Estimates, from a fitted model

Room-temperature ML-estimated energy gap of HgBr<sub>0.7</sub>I<sub>0.3</sub>Cl: 2.65 eV

For CaCd<sub>2</sub>S<sub>3</sub>, the room-temperature ML-estimated band gap is 4.05 eV.

N<sub>2</sub>NiRb<sub>2</sub> features an ML-estimated bandgap of 2.0 eV.

OK so BaSe<sub>4</sub>Y<sub>2</sub> has an ML-estimated elastic constant C44 of 34.7 gigapascals.